Machine-learning estimates, not calculations

YAg(100) [Pm3̄m] with a Mo₂C(101) [Pbcn] overlayer by ML-estimated r2SCAN+rVV10 => work of separation 3.97 J/m²
CuInTe₂(001) [I4̄2d] with a TbMg(100) [Pm3̄m] overlayer by ML-estimated r2SCAN+rVV10 (remark: this method failed a lab check: work of separation) => work of separation 2.42 J/m²